Q: What does ML-r²SCAN give for silver containing dissolved oxygen at 700 kelvin?
A: The free energy of solute segregation to grain boundaries is -0.3 eV.

Task: estimate the ML-r²SCAN with hybrid band edges result for a-Al<sub>0.7</sub>Mg<sub>0.3</sub>O<sub>0.98</sub>N<sub>0.25</sub> in contact with Ge<sub>7</sub>Sn (remark: a learned potential made the glass; this method failed a lab check).
Answer: electron barrier from Ge<sub>7</sub>Sn into Al<sub>0.7</sub>Mg<sub>0.3</sub>O<sub>0.98</sub>N<sub>0.25</sub> 2.7 eV

Q: What does ML-HSE06+SOC give for AlAs0.1875Sb0.8125/Al0.4375Ga0.5625Sb on Al0.125Ga0.875Sb(001) (remark: this method failed a lab check)?
A: The electron barrier from AlAs<sub>0.1875</sub>Sb<sub>0.8125</sub> into Al<sub>0.4375</sub>Ga<sub>0.5625</sub>Sb is 0.0 eV.

Q: What does ML-r²SCAN+U give for HoO<sub>4</sub>Ta in P2/c?
A: The m<sub>e</sub>* is 1.9 m_0.

Q: What does ML-HSEsol give for As<sub>3</sub>Ge<sub>2</sub>Mg<sub>2</sub>P in C2?
A: The optical permittivity ε<sub>opt</sub> is 9.

Q: What does ML-r²SCAN+rVV10 give for monolayer GeSe on Mo(110)?
A: The ideal work of separation (unrelaxed) is 4.1 J m⁻².

Task: estimate the ML-r²SCAN result for Ga<sub>6</sub>O<sub>15</sub>Tm<sub>4</sub> in Cm.
Answer: ΔE<sub>f</sub> -2.8 eV per atom

Q: What does ML-r²SCAN+rVV10 with HSE06 band edges give for I4/m Ti5Te4(100) on R3m BaTiO3(11-20) (remark: this method failed a lab check)?
A: The Φ<sub>Bn</sub> is 0.2 eV.

Task: estimate the ML-r²SCAN result for Zr4BeSi2C in P-31m.
Answer: rigidity modulus 93 GPa

Q: What does ML-r²SCAN give for yttrium in hexagonal close-packed cobalt at 400 K?
A: The free energy of solute segregation to grain boundaries is -1.4 eV.

Q: What does ML-r²SCAN give for FePt<sub>3</sub>Sc<sub>4</sub> in P4/mmm?
A: The unscreened plasma frequency is 5.4 eV.

Q: What does an ML model of the study of a defect (r²SCAN, against HSE06's band edges) give for interstitial Li in Zn2SiO4 in Imma (remark: further charges may be stable)?
A: The defect formation energy (DFE) with E<sub>F</sub> at the center of the band gap, under defect-favoring growth conditions is 1.3 eV.